Learned estimates of DFT results (not first-principles results).

an ML model of a dielectric-dependent hybrid with spin–orbit coupling gives the interface of Pb<sub>0.5</sub>Ca<sub>0.5</sub>GeO<sub>3</sub> with CaSnO<sub>3</sub> on a (001) Sr<sub>0.5</sub>Pb<sub>0.5</sub>TiO<sub>3</sub> substrate (remark: this method failed a lab check) an electron barrier from Ca<sub>0.5</sub>Pb<sub>0.5</sub>GeO<sub>3</sub> into CaSnO<sub>3</sub> of 1.86 eV.

ML-r2SCAN+U predicts that Sr6InCr(BO3)6 (R-3) (at 300 K) has a lattice thermal conductivity κ<sub>l</sub> in the absence of isotopic disorder of 2.67 W/mK.

ML-r2SCAN+rVV10 predicts that Ga<sub>4</sub>Rh (Ccce, orthorhombic) has a bulk modulus B<sub>0</sub> of 103 GPa.

ML-r2SCAN+rVV10 gives the CdPd<sub>5</sub>S(103) surface (P4/mmm, tetragonal) a vacuum work function of 4.87 eV.

an ML model of the study of adsorption in HSE06+D4 (starting from r2SCAN's structures) predicts that the Be<sub>2</sub>MgN<sub>2</sub>(011) surface (Pnnm, orthorhombic) has a H adsorption energy (HSE06+D4) of 0.82 eV.

ML-r2SCAN meta-GGA predicts that Ti<sub>4</sub>LiN<sub>5</sub> (I4/m, tetragonal) has a formation energy per atom of -1.78 eV/atom.

ML-r2SCAN+rVV10 with HSE06 band edges predicts that trigonal CaMg<sub>2</sub>Sb<sub>2</sub>(0001) with an orthorhombic CaAg(010) overlayer (remark: this method failed a lab check) has a barrier height Φ<sub>Bn</sub> of 0.35 eV.

ML-r2SCAN meta-GGA predicts that amorphous lanthanum gallium oxide (Ga/(La+Ga) = 0.21) (remark: a learned potential made the glass) has a static relative permittivity of 23.6.

ML-HSE06 with spin–orbit coupling predicts that the interface of Al<sub>0.25</sub>Ga<sub>0.75</sub>As<sub>0.9375</sub>P<sub>0.0625</sub> with MgSe on a (001) InP substrate (remark: this method failed a lab check) has a hole barrier from Al<sub>0.25</sub>Ga<sub>0.75</sub>As<sub>0.9375</sub>P<sub>0.0625</sub> into MgSe of 1.88 eV.

ML-r2SCAN+rVV10 gives the Re(0001)–TiSi-ended Mn5Si3-structured Ti<sub>5</sub>Si<sub>3</sub>(0001) interface (remark: this method failed a lab check) an ideal work of separation (W<sub>sep</sub>) of 4.40 J/m^2.

ML-HSE06 with spin–orbit coupling predicts that the interface of GaSb<sub>0.8125</sub>As<sub>0.1875</sub> with CdTe on a (110) MgTe substrate (remark: this method failed a lab check) has an electron barrier from GaAs<sub>0.1875</sub>Sb<sub>0.8125</sub> into CdTe of 0.76 eV.

ML-r2SCAN meta-GGA gives the Sc<sub>2</sub>Al<sub>5</sub>Ca<sub>3</sub>N<sub>10</sub>(100) surface (C2/m, monoclinic) a surface formation energy of 1.15 J/m^2.

ML-r2SCAN meta-GGA gives W<sub>5</sub>Si<sub>3</sub> on top of Si(110) an interfacial energy per unit area (γ<sub>int</sub>) of 1.42 J/m^2.

ML-r2SCAN+rVV10 gives Ca<sub>2</sub>AsI (R-3m, rhombohedral) (for T = 300 K) a lattice thermal conductivity κ<sub>l</sub> in the absence of isotopic disorder of 2.43 W/mK.

ML-r2SCAN meta-GGA predicts that the Al<sub>2</sub>ZnSe<sub>2</sub>S<sub>2</sub>(001) surface (Imma, orthorhombic) has a surface formation energy of 0.44 J/m^2.

ML-HSE06 with spin–orbit coupling gives the interface of In<sub>0.5625</sub>Al<sub>0.4375</sub>As<sub>0.3125</sub>Sb<sub>0.6875</sub> with GaAs on a (110) InP substrate (remark: this method failed a lab check) a hole barrier from In<sub>0.5625</sub>Al<sub>0.4375</sub>As<sub>0.3125</sub>Sb<sub>0.6875</sub> into GaAs of 0.52 eV.